Approximate values from a learned model (not calculations):

## Fr2Ti2O5 in P-1
ML-DFT (r2SCAN) results
cohesive energy of the solid: 5.69 eV/atom

## tetragonal C2 La1 Mo1 in P4/mmm
ML-DFT (r2SCAN) results
cohesive energy of the solid: 6.34 eV/atom

## rhombohedral As1 Br1 Sn1 Sr1 in R3m
ML-r²SCAN+rVV10 results
cohesive energy of the solid: 3.67 eV/atom

## MgAl3O3 in P1
ML-DFT (r2SCAN) results
cohesive energy of the solid: 5.32 eV/atom

## monoclinic Ga3 Ni2 Sc6 Si3 in C2/m
ML-DFT (r2SCAN) results
cohesive energy of the solid: 4.75 eV/atom

## monoclinic Cu3 Ge2 Li1 O6 in C2/m
ML-DFT (r2SCAN) results
cohesive energy of the solid: 4.62 eV/atom

## tetragonal Ag1 Bi4 Cu3 in P4/mmm
ML-DFT (r2SCAN) results
cohesive energy of the solid: 2.81 eV/atom

## orthorhombic Ca1 O43 P9 Sb9 Te1 in Pbcn
ML-DFT (r2SCAN) results
cohesive energy of the solid: 4.81 eV/atom